Estimates, from a fitted model

For each compound: ML-estimated thermal conductivity [W m⁻¹ K⁻¹]; ML-estimated shear modulus [GPa]; ML-estimated Debye temperature [K]
CrSnTe₃, 1.2 16.6 181
BaPHO₃, 2.0 21.8 299
RbK2Br3, 2.0 7.2 155
BeGeAs₂, 37 55 410
Nd3Sc4GaO12, 2.5 84 531
Y₀.₅Sc₀.₅Co₃B₂, 31 124 638
CuCo₀.₃₃Sn₁.₆₇S₄, 1.1 28.5 285
In₂Cu, 110 27.1 227
CeSbIrO5, 3.3 57 350
SbH7Pt9I2, 12 23.8 171
Sc₀.₆₄Yb₁.₃₆Si₂O₇, 4.0 69 533
HfSbIr, 7.5 77 274
Ca₀.₅Sr₀.₅F₂, 4.4 36.7 420
La₁.₄Ca₁.₆Te₄, 1.1 19.5 192
Cd₀.₉₄₉Sc₀.₀₆Ba₁.₉₄CuO₄.₀₂, 2.1 35.5 299
YPdIn, 13 30.7 223
NiSbTeO, 11 23.9 200
Cs2Na3H2F7, 1.0 13.3 259
Ga₂Si₂Bi₄O₁₃, 1.8 47.5 350
NbCoSi, 11 129 557
SbSGa, 3.4 21.5 236
Na₂ZrTeO₆, 3.7 86 577
GdBeIn₃Se₇, 0.8 19.8 205
LiCr(SeO4)F, 2.6 39.5 438